Estimates, from a fitted model

ML-estimated enthalpy of formation ΔH_f [eV/atom]
CrFeS4, -0.61
Cs3CoCl6, -1.83
Cu2SiNa2O5, -1.91
KBBr4, -1.16
Se3N2O14, -0.44
Mn16S7, -0.52
GePd6, -0.27
AlIr2, -0.55